# Approximate values from a learned model for materials that may not exist

[ML-r²SCAN] MgBe3S4 (space group P-43m): high-frequency dielectric constant = 4.63
[ML-r²SCAN] CsZn5GaS7 (space group Pmn2_1): high-frequency dielectric constant = 5.01
[ML-r²SCAN] CaMgBe4N4 (space group R-3m): high-frequency dielectric constant = 4.78
[ML-HSEsol] Ca4As2Te (space group Fd-3m): high-frequency dielectric constant = 5.01